The following values are all machine-learning estimates of the named functional's results, rather than calculations or measurements. Some random noise has been added.

With exchange and correlation described by surrogate r2SCAN+rVV10, the relaxed work of separation for an overlayer of NiAl(110) on MgF2(110) with F at a coverage of 0.71 ML at the buried interface (remark: this method failed a lab check: a work of adhesion's change between two substrates) is about 0.5 J m⁻².
Next is TiN(001) on LaAlO3(11-20) with S at 0.44 monolayer coverage trapped beneath the film (remark: this method failed a lab check: a work of adhesion's change between two substrates), where surrogate r2SCAN+rVV10 puts the work of separation after relaxation at 0.58 J m⁻².
Surrogate hybrid DFT (HSE06) | a complex of an interstitial Co atom and Sb on the Si site in zinc blende SiGe (compositionally ordered alloy) | Eb for neutral pair from neutral constituents (isolated defects minus complex) | 0.34 eV
Evaluating the work of separation (relaxed separated slabs minus the joined interface, per unit area, with the impurity on its preferred side) for LiF(001) covered first with 0.57 ML of B and then with Ru(0001) (remark: not checked against measurements) with surrogate DFT (r2SCAN) gives 0.4 J m⁻².
With surrogate DFT (r2SCAN), the film-substrate work of separation (including relaxation, with the impurity remaining on the surface where it is more stable) for a film of Mo(110) on SrO-terminated SrTiO3(001) with N at an areal density of 8.2 nm^-2 at the interface (remark: not checked against measurements) is 0.96 J m⁻².
The value we adopt for the surrogate DFT (r2SCAN) film-substrate work of separation (including relaxation, with the impurity remaining on the surface where it is more stable) of a layer of Fe(110) on a substrate of Zr-terminated ZrB2(0001) with Cl at an areal density of 11.5 nm^-2 sandwiched between them (remark: not checked against measurements) is about 0.3 J m⁻².
[surrogate r2SCAN+rVV10] The relaxed adhesion energy (work per area to split the interface, minimized over which surface keeps the impurity) for the Nb(110)-on-Ta2C(0001) interface carrying O at 0.82 monolayer coverage (remark: this method has passed no lab check, and failed one on pairs that react) is 3.0 J m⁻².
If you need the stepwise interstitial binding energy for the C_i defect attached to a cluster of one Al substituted next to a vacancy in α-Ge (remark: all defects neutral), surrogate hybrid DFT (HSE06) gives about 5.4 eV.
